{"compound": "Sc3Zn2In3HgSe12", "space_group": "P21/c", "method": "ML-r²SCAN+rVV10", "distance to the next conduction band [eV]": 0.1}
{"compound": "rhombohedral thallous oxide (Tl2O)", "space_group": "R-3m, rhombohedral", "method": "ML-r²SCAN+rVV10", "distance to the next conduction band [eV]": 0.9}
{"compound": "rhombohedral As2S2Se", "space_group": "R-3m, rhombohedral", "method": "ML-r²SCAN+rVV10", "distance to the next conduction band [eV]": 0.4}
{"compound": "tetragonal Ga2MgI2Br3Cl3", "space_group": "P4mm, tetragonal", "method": "ML-r²SCAN+rVV10", "distance to the next conduction band [eV]": 0.3}
{"compound": "monoclinic PrInS3", "space_group": "P2_1/c, monoclinic", "method": "ML-r²SCAN+rVV10", "distance to the next conduction band [eV]": 0.1}
{"compound": "monoclinic GaTlTe3", "space_group": "P2_1/c, monoclinic", "method": "ML-r²SCAN+rVV10", "distance to the next conduction band [eV]": 0.1}
{"compound": "trigonal Pb2CN2F2", "space_group": "P-3m1, trigonal", "method": "ML-r²SCAN", "distance to the next conduction band [eV]": 1.1}
{"compound": "orthorhombic CoZnCs4SbH8", "space_group": "C222_1, orthorhombic", "method": "ML-r²SCAN", "distance to the next conduction band [eV]": 0.1}
{"compound": "PbSnBr4", "space_group": "C2/m", "method": "ML-r²SCAN+rVV10", "distance to the next conduction band [eV]": 0.8}
{"compound": "orthorhombic SnSc2MgO6", "space_group": "Ibca, orthorhombic", "method": "ML-r²SCAN", "distance to the next conduction band [eV]": 0.7}
{"compound": "monoclinic TaInSrO5", "space_group": "C2/c, monoclinic", "method": "ML-r²SCAN", "distance to the next conduction band [eV]": 1.0}
{"compound": "triclinic C7K6ClNNi4S", "space_group": "P-1, triclinic", "method": "ML-r²SCAN+rVV10", "distance to the next conduction band [eV]": 0.1}
{"compound": "monoclinic C13H14O2", "space_group": "P2_1, monoclinic", "method": "ML-r²SCAN+rVV10", "distance to the next conduction band [eV]": 0.0}
{"compound": "triclinic Li8TeH8S7O32", "space_group": "P-1, triclinic", "method": "ML-r²SCAN+rVV10", "distance to the next conduction band [eV]": 0.3}
{"compound": "Rb3Cd2Br3Cl4", "space_group": "Immm", "method": "ML-r²SCAN+rVV10", "distance to the next conduction band [eV]": 1.5}
{"compound": "monoclinic LaTlS3", "space_group": "P2_1/m, monoclinic", "method": "ML-r²SCAN", "distance to the next conduction band [eV]": 0.5}
{"compound": "orthorhombic AgScSe2", "space_group": "P2_12_12_1, orthorhombic", "method": "ML-r²SCAN", "distance to the next conduction band [eV]": 0.0}
{"compound": "monoclinic IrAsS", "space_group": "P2_1/c, monoclinic", "method": "ML-r²SCAN", "distance to the next conduction band [eV]": 0.1}
{"compound": "monoclinic In2BaP2", "space_group": "P2_1/m, monoclinic", "method": "ML-r²SCAN+rVV10", "distance to the next conduction band [eV]": 0.2}
{"compound": "triclinic TlHg5K9Te5", "space_group": "P1, triclinic", "method": "ML-r²SCAN+rVV10", "distance to the next conduction band [eV]": 0.3}
{"compound": "orthorhombic Ga2Ra2O5", "space_group": "Imma, orthorhombic", "method": "ML-r²SCAN", "distance to the next conduction band [eV]": 2.3}
{"compound": "C7H6N2O5", "space_group": "Cc", "method": "ML-r²SCAN+rVV10", "distance to the next conduction band [eV]": 0.0}
{"compound": "monoclinic C4H2N5RbO", "space_group": "P2_1/c, monoclinic", "method": "ML-r²SCAN+rVV10", "distance to the next conduction band [eV]": 0.0}
{"compound": "triclinic MoSr2O3", "space_group": "P-1, triclinic", "method": "ML-r²SCAN", "distance to the next conduction band [eV]": 0.5}
{"compound": "orthorhombic InNaK2Sb2", "space_group": "Ibam, orthorhombic", "method": "ML-r²SCAN+rVV10", "distance to the next conduction band [eV]": 0.2}
{"compound": "tetragonal Na2InPS4", "space_group": "I-42m, tetragonal", "method": "ML-r²SCAN", "distance to the next conduction band [eV]": 1.0}
{"compound": "Cs3PbCd2F9", "space_group": "P-3m1", "method": "ML-r²SCAN", "distance to the next conduction band [eV]": 1.6}
{"compound": "monoclinic ordered CdGeAs1.5P0.5", "space_group": "C2, monoclinic", "method": "ML-r²SCAN", "distance to the next conduction band [eV]": 1.1}
{"compound": "orthorhombic ordered Rb0.75K0.25F", "space_group": "Cmmm, orthorhombic", "method": "ML-r²SCAN", "distance to the next conduction band [eV]": 1.5}
{"compound": "triclinic C9H13Al", "space_group": "P-1, triclinic", "method": "ML-r²SCAN+rVV10", "distance to the next conduction band [eV]": 0.2}
{"compound": "triclinic MoInBaRbP4", "space_group": "P-1, triclinic", "method": "ML-r²SCAN+rVV10", "distance to the next conduction band [eV]": 0.2}
{"compound": "orthorhombic AuNSeS2", "space_group": "Immm, orthorhombic", "method": "ML-r²SCAN+rVV10", "distance to the next conduction band [eV]": 0.6}